# Values estimated by a neural network for known or invented materials (not simulated directly)

## Ag₂CdSnTe₄ [I4̄2m], temp. 300 K
ML-r²SCAN+rVV10 results
percentage share of four-phonon interactions in the scattering of heat-conducting phonons: 36.0

## Cl2WTe4O12 [C2/c], at 300 K
ML-DFT (r2SCAN) results
percentage share of four-phonon interactions in the scattering of heat-conducting phonons: 15.0